Learned estimates of DFT results for possibly hypothetical materials

Calculations on Cs4RbNaSb2 [P-1] with ML-HSE06 hybrid DFT yield a predicted lowest direct bandgap including spin-orbit interaction of 0.90 eV. Calculations on LiSrAlF6 [P-31c] with ML-r2SCAN+rVV10 yield a predicted lowest direct bandgap including spin-orbit interaction of 8.08 eV. Calculations on SbAs3Te6 [P21/m] with ML-HSE06 hybrid DFT yield a predicted lowest direct bandgap including spin-orbit interaction of 0.60 eV. With ML-HSE06 hybrid DFT, we obtain for TlHg3Sb2Br3 [Pbcm] a predicted lowest direct bandgap including spin-orbit interaction of 1.52 eV. With ML-HSE06 hybrid DFT, we obtain for Ca3AlP3 [P-1] a predicted lowest direct bandgap including spin-orbit interaction of 2.06 eV. Calculations on Cs2YO3I [Pmn21] with ML-GW (G0W0 from r2SCAN) yield a predicted lowest direct bandgap including spin-orbit interaction of 5.43 eV. With ML-r2SCAN+rVV10, we obtain for C8H20Cl5Hg2P [P-1] a predicted lowest direct bandgap including spin-orbit interaction of 3.48 eV. With ML-r2SCAN meta-GGA, we obtain for Sr2PaIrO6 [Fm-3m] a predicted lowest direct bandgap including spin-orbit interaction of 1.72 eV. With ML-HSE06 hybrid DFT, we obtain for Tl5S2Br [I4/mcm] a predicted lowest direct bandgap including spin-orbit interaction of 0.95 eV. With ML-GW (G0W0 from r2SCAN), we obtain for Mo2SeO3 [P-6m2] a predicted lowest direct bandgap including spin-orbit interaction of 1.33 eV. Calculations on K7RbHg8I8 [P4/nmm] with ML-r2SCAN+rVV10 yield a predicted lowest direct bandgap including spin-orbit interaction of 1.07 eV. With ML-r2SCAN meta-GGA, we obtain for Ba2ZrF8 [Imm2] a predicted lowest direct bandgap including spin-orbit interaction of 6.77 eV. With ML-HSE06 hybrid DFT, we obtain for TlSbO2 [C2/c] a predicted lowest direct bandgap including spin-orbit interaction of 2.70 eV. Calculations on Cs3ScSb2O6 [P-3m1] with ML-r2SCAN meta-GGA yield a predicted lowest direct bandgap including spin-orbit interaction of 3.18 eV. With ML-HSE06 hybrid DFT, we obtain for CsSrSi2NH6F22 [P1] a predicted lowest direct bandgap including spin-orbit interaction of 6.82 eV. Calculations on K2MgTePtO7 [Pnn2] with ML-r2SCAN meta-GGA yield a predicted lowest direct bandgap including spin-orbit interaction of 2.26 eV.